Approximate values from a learned model for materials that may not exist (not first-principles results)

1L-Bi2Te3/Pt3Sn (111); ML-r2SCAN+rVV10 with HSE06 band edges (remark: this method failed a lab check); n-SBH -0.49 eV
F6MnSn (space group R-3); ML-r2SCAN+U; electron effective mass m* 0.63 m0
Ti (0001)–ZrO2 (210) (polar orthorhombic hafnia type) interface; ML-r2SCAN+rVV10 with HSE06 band edges; n-SBH 1.04 eV
F2Pr2Si (space group P-3m1); ML-rev-vdW-DF2 (remark: 4f levels left out); estimated band gap 0.05 eV
CaCoF7Sr (space group Pnma); ML-r2SCAN+U+rVV10; estimated band gap 2.68 eV
MgMoS4·H2S (space group P-1), interstitial H; ML-r2SCAN with HSE06 band edges (remark: further charges may be stable); E(0/1+) - E_VBM 1.52 eV
CrGaO7V (space group P-1); ML-r2SCAN+U; electron effective mass m* 10.0 m0
V3Si contact to β-Ga2O3 (001); ML-DFT (r2SCAN); interface energy E_int 0.16 J/m²